Crystal & Functional & Remark & Static dielectric constant ε$_0$ \\
\hline
glassy Se-Ge-Te (8 at.% Ge and 7 at.% Te, balance Se) & ML-r2SCAN & a learned potential made the glass & 10 \\